Estimates, from a fitted model

Columns: ML-estimated thermal conductivity [W m⁻¹ K⁻¹]; ML-estimated fusion temperature [K]; ML-estimated shear modulus [GPa]
Cs2K0.49Na0.51AuF6 0.73 835 14.6
ZnSnAs1.13P0.87 3.2 1094 35.9
Cd0.58Mn0.42Te 1.5 1170 13.1
Al6SnTe3S4 3.4 1174 18.8
NaEu2Ag3Se5 0.70 1204 18.6
ZnSnSb0.9As1.1 2.5 875 26.8
Sc0.24Al0.76N 11 2351 96
H5IO2 1.5 403 6.3